Estimates for ideal, clean interfaces

1. Pt(100) (Fm-3m)/CdTe(100) (F-43m) junction: surrogate r2SCAN+rVV10 (remark: this method failed a lab check: work of separation) ideal work of separation 2.59 J m⁻²
2. TbMg(100) (Pm-3m)/Ru7B3(0001) (P63mc) junction: surrogate r2SCAN+rVV10 ideal work of separation 4.36 J m⁻²
3. P-3m1 BaMg2P2(0001) on R-3c InF3(01-12): surrogate r2SCAN+rVV10 ideal work of separation 1.26 J m⁻²
4. CuS(0001) (P63/mmc)/Y2GeO5(20-1) (C2/c) junction: surrogate r2SCAN+rVV10 (remark: this method failed a lab check: work of separation) ideal work of separation 0.73 J m⁻²
5. B(11-20) (R-3m)/PrOI(001) (P4/nmm) junction: surrogate r2SCAN+rVV10 ideal work of separation 0.33 J m⁻²
6. CuInSe2(110) (I-42d)/Li2S(110) (Fm-3m) junction: surrogate r2SCAN+rVV10 ideal work of separation 1.03 J m⁻²
7. P6/mmm ZrB2(10-11) on C2/m CuAl(11-2): surrogate r2SCAN+rVV10 ideal work of separation 3.1 J m⁻²
8. P-3m1 PtTe2(0001) on R-3m KLaTe2(0001): surrogate r2SCAN+rVV10 (remark: this method failed a lab check: work of separation) ideal work of separation 0.23 J m⁻²